Machine-learning estimates, not calculations

P42/mnm TaO2(110) on R-3m Pt3Te4(0001) / estimated r2SCAN+rVV10 / work of separation W_sep: 0.58 J m⁻²